Estimated by a model fitted to DFT

Compound & Space group & Case & Method & Result \\
\hline
4H-SiC & P63mc & complex of the Al-on-Si substitution and one Sn atom in place of a host Si atom at nearest-neighbour separation & surrogate HSE06 & binding energy with pair and constituents neutral 0.02 eV \\
wurtzite AlN & - & Ca-on-Al substitution in the first coordination shell of La at a site normally held by Al & estimated HSE06 & energy released by the reaction Ca_Al(0) + La_Al(+1) → Ca_Al–La_Al(+1) 0.31 eV \\
silicon & - & Cd substituting for Si with the P_Si substitutional defect as its nearest neighbour & ML-estimated HSE06 & binding energy (positive if they attract) (Fermi level at mid-gap) 1.18 eV \\
α-Al2O3 & R-3c & V_Al vacancy next to a Cu interstitial & ML-predicted HSE06 & reaction energy gain for v_Al(0) + Cu_i(+2) → v_Al–Cu_i(+2) 2.79 eV \\
wurtzite GaN & - & Ca occupying one Ga site adjacent to one Ge atom in place of a host Ga atom & estimated HSE06 & binding energy (positive if they attract) (between neutral defects) 3.27 eV \\
monoclinic HfO2 & P21/c & Sn on Hf's site next to interstitial Na & ML-HSE06 & energy lowering upon pairing, Sn_Hf(0) + Na_i(+1) → Sn_Hf–Na_i(+1) 0.19 eV \\
SiGe, ordered as zinc blende (the real alloy is random) & - & Ni interstitial beside C substituting for Si & estimated HSE06 & pair binding energy for a Fermi level at the conduction band's bottom 0.2 eV \\
HfSiO4 & I41/amd & Ag at a site normally held by Hf directly beside substitutional Ge on the Hf site & estimated HSE06 & binding energy of the complex formed via Ag_Hf(0) + Ge_Hf(0) → Ag_Hf–Ge_Hf(0) 0.43 eV \\